Properties predicted by machine learning for possibly hypothetical materials (not calculations):

Formula	Symmetry	Method	Result
LaAsO2Se2	No. 1	ML-r2SCAN	effective hole mass 1.25 m0
TiCo2NiO6	No. 146	ML-r2SCAN+U	effective hole mass 6.1 m0
AlO	I4/mmm	ML-r2SCAN	effective hole mass 0.67 m0
CuBa3Sb2O9	No. 36	ML-r2SCAN	effective hole mass 3.16 m0
Sc3O4Cl	No. 63	ML-r2SCAN	effective hole mass 2.28 m0
Zr2TiBaO7	No. 7	ML-r2SCAN	effective hole mass 4.9 m0
GdMnTeO6	C2/c	ML-r2SCAN+U	effective hole mass 4.7 m0
W2Cu3O8	No. 2	ML-r2SCAN	effective hole mass 6.0 m0
Ge4Se3S	No. 2	ML-r2SCAN+rVV10	effective hole mass 0.69 m0
Li2C2O4·10H2O	No. 12	an ML model of a calculation of effective masses (r2SCAN on HSE06's structure, without spin-orbit coupling)	average hole effective mass 14.9 m0
HgCd7Zn16Sr8S32	No. 50	ML-r2SCAN	effective hole mass 1.75 m0
K2Rb2OI2	No. 139	ML-r2SCAN+rVV10	effective hole mass 1.99 m0
Ta2SrAg2O7	No. 139	ML-r2SCAN	effective hole mass 2.62 m0
ThTlLiCl6	No. 163	ML-r2SCAN+rVV10	effective hole mass 1.10 m0
UTlK2Br6	No. 12	ML-r2SCAN+U	effective hole mass 26.1 m0
Sr7Si15Ni10O47	No. 14	ML-r2SCAN+U	effective hole mass 16.8 m0
Ba2O2H2IBr	No. 156	ML-r2SCAN	effective hole mass 1.99 m0
Si3Ni2N2O5	No. 1	ML-r2SCAN+U	effective hole mass 8.3 m0
Bi3Li4SbS8	No. 166	ML-r2SCAN	effective hole mass 0.53 m0
Pb2Bi3Nb4LaO18	No. 157	ML-r2SCAN+rVV10	effective hole mass 2.43 m0
Hg4Mg3Te7	No. 5	ML-HSE06 with spin-orbit coupling where it matters, averaged at 300 K, over all directions	⟨mh*⟩ (HSE06) 0.61 m0
Cd3K2Te4	No. 72	ML-HSE06 + spin-orbit coupling	effective hole mass 0.72 m0
MoBa3O5Cl2	No. 63	ML-r2SCAN	effective hole mass 3.3 m0
Rb2CuTaS4	Fddd	ML-r2SCAN+rVV10	effective hole mass 2.80 m0